A fitted model's guesses (not first-principles results)

ML-r2SCAN predicts that Sc8AlZnCr6 (R-3m) has a lightness (L*) of 73.5.